We used a machine-learned model to estimate what the named method would give for every value below; these are not calculations or measurements. Some random noise has been added.

The ML-estimated HSE06 prediction for the pair binding energy (neutral charge states, negative if unbound) of a single F atom replacing Ge adjacent to the S_i defect in SiGe, ordered as zinc blende (the real alloy is random) is about 3.72 eV.
Next is Cr on a host lattice site adjacent to the O_i defect in diamond, where ML-estimated HSE06 puts the defect binding energy (pair and separate parts all uncharged, positive means bound) at 2.8 eV.
For the first-neighbour pair formed by Mo at an interstitial site and the Sn-on-Sr substitution in tetragonal SrTiO3, the pair binding energy (neutral charge states, negative if unbound) expected from ML-estimated HSE06 is about 2.5 eV.
Modelling Be(0001) on B-ended NbB2(0001) (aluminium diboride structure) with 8.6e14 Mg atoms per square centimetre where the two meet (remark: this method has passed no lab check, and failed one on pairs that react) with ML-estimated r2SCAN+rVV10, one finds that the work of separation after relaxation is 2.5 J/m2.
Checked the ML-estimated HSE06 defect-pair binding energy for one Te atom in place of a host O atom and interstitial vanadium side by side in wurtzite ZnO (remark: all defects neutral) and got -0.12 eV.
The ML-estimated r2SCAN prediction for the film-substrate work of separation (including relaxation, with the impurity remaining on the surface where it is more stable) of the interface between Bi(0001) and rock salt-type VC(001) containing Zr at a coverage of 1/3 ML (remark: not checked against measurements) is 0.4 J/m².
The interfacial segregation energy obtained with ML-estimated r2SCAN for the V3Rh/Ge(111) interface with a substitutional P atom (remark: an idealized interface) is -1.8 eV.
For Ag(001) in contact with Ta-ended 211 MAX-type Ta2AlC(0001) across an interface containing an amount of Si equivalent to 0.18 ML (remark: not checked against measurements), the relaxed separation energy per unit area expected from ML-estimated r2SCAN is 2.6 J/m².
Question: For one Ag atom in an interstitial position at the interface of NbSi2 (CrSi2 type) on SiGe(110) (remark: an idealized interface), what is the interfacial dopant segregation energy in ML-estimated r2SCAN? Answer: -2.4 eV.
The ML-estimated r2SCAN+rVV10 functional places the relaxed work of separation (cost per unit area of detaching the film, with the impurity on the more favourable face) for the interface between Bi(0001) and ZnO(10-10) (wurtzite structure) containing 1.3e15 atoms/cm² of Si (remark: this method failed a lab check: a work of adhesion's change between two substrates) at about 0.71 J/m².
For a system consisting of a single O vacancy adjacent to substitutional Re on the Ti site in anatase TiO2, the ML-estimated HSE06 neutral-state binding energy is about 1.5 eV.
Method: ML-estimated r2SCAN; property: bulk-to-interface transfer energy (dopant energy at the best interface site minus that in the semiconductor); structure: an extra Ti atom between lattice sites at the interface that SiGe(001) forms with MnSi (remark: an idealized interface); value: -1.6 eV.
